Estimated by a model fitted to DFT

β-Si3N4 in P6_3/m, no. 176, complex formed by lanthanum substituting for silicon and indium substituting for silicon (LaSi–InSi) by estimated HSE06 → complex binding energy (> 0 is attractive) for In(Si)′ + La(Si)′ → (In(Si)–La(Si))′′ -0.61 eV
rutile GeO2, complex formed by sulfur substituting for oxygen and nitrogen substituting for oxygen (SO–NO) by ML-estimated HSE06 → complex binding energy (> 0 is attractive) for neutral defects 0.17 eV